ML estimates for possibly hypothetical materials

glassy Mg0.69Li0.17In0.14O0.99; ML-r2SCAN+rVV10 (remark: a learned potential made the glass); Young's modulus (Y): 114 GPa
glassy As0.46Se0.39Ge0.15; ML-r2SCAN+rVV10 (remark: a learned potential made the glass); Young's modulus (Y): 20.5 GPa
glassy As0.52H0.48 (ρ = 1.769 g/cm³); ML-r2SCAN+rVV10 (remark: a learned potential made the glass); Young's modulus (Y): 30.2 GPa
amorphous Al65P21Ca14 oxide; ML-r2SCAN+rVV10 (remark: a learned potential made the glass); Young's modulus (Y): 99 GPa
amorphous As18Ta52S30; ML-r2SCAN+rVV10 (remark: a learned potential made the glass); Young's modulus (Y): 113 GPa
amorphous Si50Al24Ti22Zr4 oxide; ML-r2SCAN+rVV10 (remark: a learned potential made the glass); Young's modulus (Y): 80 GPa
amorphous Zr57Ge43; ML-r2SCAN (remark: a learned potential made the glass; the modulus is about 15% above a fully relaxed glass's); Young's modulus (Y): 119 GPa
glassy silicon zirconium magnesium oxynitride (Zr/(Si+Zr+Mg) = 0.25, Mg/(Si+Zr+Mg) = 0.18, N/(N+O) = 0.35); ML-r2SCAN+rVV10 (remark: a learned potential made the glass); Young's modulus (Y): 131 GPa
glassy silicon aluminum oxynitride (Al/(Si+Al) = 0.07, N/(N+O) = 0.38); ML-r2SCAN+rVV10 (remark: a learned potential made the glass); Young's modulus (Y): 139 GPa
amorphous Ni70Pd16N7P7; ML-r2SCAN (remark: a learned potential made the glass; the modulus is about 15% above a fully relaxed glass's); Young's modulus (Y): 107 GPa
amorphous Cu73Hf22Al5; ML-r2SCAN (remark: a learned potential made the glass; the modulus is about 15% above a fully relaxed glass's); Young's modulus (Y): 98 GPa
glassy silicon-carbon-hydrogen (6 at.% Si, 87 at.% C and 7 at.% H, ρ = 2.959 g/cm³); ML-r2SCAN+rVV10 (remark: a learned potential made the glass); Young's modulus (Y): 541 GPa
amorphous Nb68C14N18 at 1.877 g/cm³; ML-r2SCAN+rVV10 (remark: a learned potential made the glass); Young's modulus (Y): 166 GPa
glassy Ge0.89W0.11O2.11; ML-r2SCAN+rVV10 (remark: a learned potential made the glass); Young's modulus (Y): 41.6 GPa
amorphous La62Hf38 oxide; ML-r2SCAN+rVV10 (remark: a learned potential made the glass); Young's modulus (Y): 96 GPa
amorphous Si52Ni32Ba16 oxynitride with 19% N; ML-r2SCAN+rVV10 (remark: a learned potential made the glass); Young's modulus (Y): 77 GPa
glassy SnZnInOx (Sn:Zn:In = 55:38:7); ML-r2SCAN+rVV10 (remark: a learned potential made the glass); Young's modulus (Y): 118 GPa
glassy Zn0.37Y0.29Hf0.19Zr0.15O1.48; ML-r2SCAN+rVV10 (remark: a learned potential made the glass); Young's modulus (Y): 116 GPa
glassy B0.52Si0.32Al0.16O1.66; ML-r2SCAN+rVV10 (remark: a learned potential made the glass); Young's modulus (Y): 44.1 GPa
glassy titanium hafnium zinc oxynitride (Hf/(Ti+Hf+Zn) = 0.26, Zn/(Ti+Hf+Zn) = 0.23, N/(N+O) = 0.16); ML-r2SCAN+rVV10 (remark: a learned potential made the glass); Young's modulus (Y): 134 GPa
amorphous C52H33Si15 at 2.309 g/cm³; ML-r2SCAN+rVV10 (remark: a learned potential made the glass); Young's modulus (Y): 182 GPa
glassy Sn0.59In0.34Al0.07O1.79; ML-r2SCAN+rVV10 (remark: a learned potential made the glass); Young's modulus (Y): 123 GPa
glassy As0.67P0.25Se0.08; ML-r2SCAN+rVV10 (remark: a learned potential made the glass); Young's modulus (Y): 30.4 GPa
glassy Al0.44Si0.29B0.27O1.65; ML-r2SCAN+rVV10 (remark: a learned potential made the glass); Young's modulus (Y): 75 GPa